Estimates, from a fitted model

# ML-estimated longitudinal sound velocity v_L [m/s]; ML-estimated T_m [K]; ML-estimated total thermal conductivity [W/(m K)]; ML-estimated volume per atom [Å³]
rhombohedral silver thallium fluoride AgTl<sub>2</sub>F<sub>3</sub> (R-3) = 2479 640 0.52 19.19
Ag<sub>0.94</sub>Cu<sub>0.06</sub> intermetallic = 3750 1200 353 16.76
As4 Cd1 Mg1 Si2 = 4920 1200 4.64 23.3
Ge1 Lu1 Te3 = 2720 1200 1.31 31.4
magnesium tin antimonide MgSnSb<sub>2</sub> = 3702 790 4.02 33.6
titanium aluminum telluride Ti<sub>2</sub>AlTe = 5367 1800 13.7 18.70
Ir0.47Cr0.53 = 5527 2200 38.6 13.17
Bi4 Dy2 Mg1 Ni4 Ti1 = 3959 1300 2.20 20.5
cesium rubidium bromide Cs<sub>3</sub>Rb<sub>2</sub>Br<sub>5</sub> = 2453 880 0.81 41.2